hexagonal Fe1 Mg2 Ti6 in P6̄2m was studied in ML-DFT (r2SCAN), where its minimum plasma frequency equals 1.53 eV.
Within ML-DFT (r2SCAN), tetragonal P1 Te3 Zr4 in I4/mmm is found to have a minimum plasma frequency of 1.83 eV.